Surrogate-model predictions

* tetragonal Ti5Te4(100) deposited on body-centered tetragonal In(101): surrogate r2SCAN+rVV10 interfacial work of separation 0.51 J m-2
* Im-3m Fe(100) on Cmcm CaAg(111): surrogate r2SCAN+rVV10 interfacial work of separation 2.12 J m-2
* orthorhombic Nb3B4(001) deposited on tetragonal YPO4(110): surrogate r2SCAN+rVV10 (remark: this method failed a lab check: work of separation) interfacial work of separation 1.48 J m-2
* monoclinic B4C(010) deposited on cubic Si(110): surrogate r2SCAN+rVV10 interfacial work of separation 3.46 J m-2
* orthorhombic ScSi(001) deposited on orthorhombic ScAlN2(100) [wurtzite (11-20)]: surrogate r2SCAN+rVV10 (remark: this method failed a lab check: work of separation) interfacial work of separation 1.68 J m-2
* trigonal Ag2F(01-11) deposited on cubic BP(110): surrogate r2SCAN+rVV10 (remark: this method failed a lab check: work of separation) interfacial work of separation 1.66 J m-2
* fcc Ag(100) deposited on tetragonal PrOBr(001): surrogate r2SCAN+rVV10 (remark: this method failed a lab check: work of separation) interfacial work of separation 0.42 J m-2
* Mo(110) on CoSi2(110) (fluorite structure): surrogate r2SCAN+rVV10 (remark: this method has passed no lab check, and failed one on pairs that react) interfacial work of separation 4.4 J m-2
* Ta(110) in contact with Nb-terminated NbB2(0001): surrogate r2SCAN+rVV10 (remark: this method has passed no lab check, and failed one on pairs that react) interfacial work of separation 5.57 J m-2
* orthorhombic ScGe(010) deposited on rhombohedral RbSmS2(11-20): surrogate r2SCAN+rVV10 (remark: this method failed a lab check: work of separation) interfacial work of separation 1.02 J m-2
* hexagonal MoTe2(0001) deposited on orthorhombic Sr2PdO3(001): surrogate r2SCAN+rVV10 interfacial work of separation 0.4 J m-2
* F-43m ZnSe(100) on I4/mcm AgAuF4(100): surrogate r2SCAN+rVV10 interfacial work of separation 0.6 J m-2
* cubic TiRu(100) deposited on cubic Nb3Pt(111): surrogate r2SCAN+rVV10 interfacial work of separation 4.75 J m-2
* orthorhombic V2B3(010) deposited on CsCl-type TmTl(110): surrogate r2SCAN+rVV10 interfacial work of separation 3.13 J m-2
* cubic Fe4N(110) deposited on orthorhombic YF3(010): surrogate r2SCAN+rVV10 (remark: this method failed a lab check: work of separation) interfacial work of separation 0.58 J m-2
* orthorhombic Ca2Ga2O5(010) deposited on columbite CaNb2O6(010): surrogate r2SCAN+rVV10 interfacial work of separation 1.85 J m-2
* Fm-3m ScSe(100) on F-43m ZnS(100): surrogate r2SCAN+rVV10 (remark: this method failed a lab check: work of separation) interfacial work of separation 1.05 J m-2
* Cmcm YSi(001) on P63/mmc Tc(10-11): surrogate r2SCAN+rVV10 interfacial work of separation 3.41 J m-2
* hexagonal NdGa2(0001) deposited on WC-type ZrTe(10-11): surrogate r2SCAN+rVV10 interfacial work of separation 2.26 J m-2
* cubic LaPb3(111) deposited on InSe(0001) (P-6m2): surrogate r2SCAN+rVV10 (remark: this method failed a lab check: work of separation) interfacial work of separation 0.45 J m-2
* Pt3Sn(111) on MgWO4(010) (wolframite structure): surrogate r2SCAN+rVV10 (remark: this method failed a lab check: a work of adhesion's change between two substrates) interfacial work of separation 0.66 J m-2
* Pt3Sn(111) in contact with Mo-terminated Mo3Si(001): surrogate r2SCAN+rVV10 (remark: this method has passed no lab check, and failed one on pairs that react) interfacial work of separation 3.6 J m-2
* orthorhombic RbO(011) deposited on rhombohedral CdCl2(0001): surrogate r2SCAN+rVV10 interfacial work of separation 0.24 J m-2
* rock-salt HoS(100) deposited on hexagonal Nb5N6(0001): surrogate r2SCAN+rVV10 interfacial work of separation 1.64 J m-2
* MAX-phase V2GaC(10-10) deposited on rock-salt GdSb(100): surrogate r2SCAN+rVV10 interfacial work of separation 1.66 J m-2
* WC-type ZrTe(10-10) deposited on A15 Nb3Te(100): surrogate r2SCAN+rVV10 interfacial work of separation 1.88 J m-2
* Cu3Au(111) in contact with NbC(110): surrogate r2SCAN+rVV10 (remark: this method has passed no lab check, and failed one on pairs that react) interfacial work of separation 3.34 J m-2
* I41/amd YSi2(101) on I4/mmm WSi2(001): surrogate r2SCAN+rVV10 interfacial work of separation 2.61 J m-2
* Fm-3m NbC(100) on I-4 Zr3Te(100): surrogate r2SCAN+rVV10 interfacial work of separation 2.46 J m-2
* hexagonal BN(0001) deposited on hexagonal CaAgAs(0001): surrogate r2SCAN+rVV10 interfacial work of separation 0.3 J m-2
* cubic Ni3Ge(111) deposited on hexagonal WC(10-10): surrogate r2SCAN+rVV10 interfacial work of separation 3.76 J m-2
* orthorhombic Pt2Ge3(201) deposited on orthorhombic Hf3AlN(021): surrogate r2SCAN+rVV10 interfacial work of separation 3.67 J m-2